1. InAlAs (In content 18.75%)/AlAsSb (Sb content 56.25%) interface, strained to InP (001): ML-HSE06+SOC (remark: this method failed a lab check) VBM of In₀.₁₈₇₅Al₀.₈₁₂₅As relative to AlAs₀.₄₃₇₅Sb₀.₅₆₂₅ -0.41 eV
2. non-crystalline Ge–Al–Si–Ta–O (20.7 at.% Ge, 8.3 at.% Al, 3.8 at.% Si, 1.7 at.% Ta and 65.6 at.% O): ML-r2SCAN+rVV10 (remark: a learned potential made the glass) formation energy per atom -2.22 eV/atom
3. Ti3Au on InAs(001): ML-r2SCAN with HSE06 band edges (remark: this method failed a lab check) electron injection barrier -0.40 eV
4. Ba₂Nb₂O₇ (Cmc2₁), tungsten dopant on a niobium site: ML-HSE (remark: further charges may be stable) (-1/0) level relative to the valence band maximum 4.05 eV